Calculated results with some random noise added

When a vacancy on the Hf sublattice as a nearest neighbour of the O monovacancy in polar orthorhombic HfO2 (Pca21) is calculated with approximate HSE06 (remark: v_Hf–v_O(-4) may not be converged), the energy of the -3/-4 transition above the valence band top is 5.6 eV.
We ran approximate HSE06 on W migration by the interstitial mechanism in BN (P63/mmc) (hexagonal, charge +2, unpaired electrons: 2) and found that its migration barrier (within the (0 0 1) plane) is 2.13 eV.
We ran approximate HSE06 on B on Ga's site next to interstitial F in wurtzite GaN (remark: B_Ga–F_i can rearrange into a lower defect; F_i can rearrange into a lower defect) and found that its binding energy, neutral complex from neutral partners is 1.85 eV.
We ran approximate HSE06 on B on Si's site next to N on O's site in hafnon, HfSiO4 (remark: B_Si–N_O(+4) has rearranged away from the named sites) and found that its energy of the +4/+3 transition below the conduction band bottom is 6.52 eV.
We ran approximate HSE06 on Ge occupying one C site paired with the Al-on-C substitution at nearest-neighbour distance in diamond and found that its binding energy (positive if they attract) (Al_C(0) + Ge_C(0) → Al_C–Ge_C(0)) is -0.66 eV.
We ran approximate HSE06 on Al on Si's site next to Ga on Si's site in quartz (SiO2) (P3221) and found that its location of ε(0/-1) above the valence band edge is 0.93 eV.
We ran approximate HSE06 on substitutional N on the Ge site immediately neighbouring one H atom in an interstitial position in germanium (remark: at or just beyond a band edge in HSE06) and found that its thermodynamic +1/0 level above the valence band is -0.52 eV.
We ran approximate HSE06 on the Ca_Zr-N_O complex in m-ZrO2 and found that its charge transition level (+2/+1) below the conduction band minimum is 3.28 eV.